Learned estimates of DFT results for real and hypothetical materials:

ML-r²SCAN+U gives K4La3VO8 (space group R-3m, rhombohedral) a predicted E_gap of 1.58 eV.

ML-r2SCAN gives ZrMo2N4 (space group C2/c) a predicted E_gap of 0.00 eV.

ML-r2SCAN gives C26H36CoN2O14 (space group P-1, triclinic) a static k value of 4.34.

ML-r2SCAN gives the interface between Al3Tc and a-HfSiO4 (remark: a learned potential made the glass) an unrelaxed work of adhesion of 1.17 J/m^2.

ML-r²SCAN+rVV10 predicts that monolayer Bi2Se3 on Cu(110) has a rigid work of separation of 1.64 J/m^2.

ML-r2SCAN gives CrPtPd (space group P-6m2, hexagonal) a Drude plasma frequency of 4.09 eV.

ML-r2SCAN predicts that PbAs (10-10) (space group P63/mmc, hexagonal) has a r2SCAN Ead(OH) of 0.10 eV.

ML-r2SCAN gives SrRh5As2 (0 1 5) (space group Immm, orthorhombic) an electron work function of 4.05 eV.

ML-r2SCAN gives the (112) surface of Mg2Fe3Al3 (space group Cm) a surface energy σ of 1.34 J/m^2.

ML-r2SCAN predicts that amorphous Ta62Ti26Bi12 oxide (remark: a learned potential made the glass) has a static dielectric constant of 22.7.

ML-B3LYP gives PbTi2O6 (space group P-31m, trigonal) an ε∞ of 6.03.

ML-r2SCAN predicts that YFeRuP2 (space group I-4m2, tetragonal) has a shear elastic modulus of 105 GPa.